# Surrogate-model predictions for possibly hypothetical materials (not first-principles results)

| crystal | symmetry | system | theory | activation energy for migration [eV] |
|---|---|---|---|---|
| tetragonal Fe2PdSnS4 | I-42m | Fe interstitial migration, ion charge: 1, path: the easiest | ML-r2SCAN on a learned potential's paths | 0.80 |
| MgPd5P | P4/mmm | Mg migration by the vacancy mechanism, path: the easiest | ML-r2SCAN on a learned potential's paths | 2.80 |
| hexagonal ScBeSi | P-6m2 | Be interstitial migration, path: the easiest | ML-r2SCAN on a learned potential's paths | 0.53 |
| monoclinic Sr3La(CN2)2F5 | Cm | F interstitial migration, ion charge: -1, path: the easiest | ML-HSE06 on a learned potential's paths | 0.33 |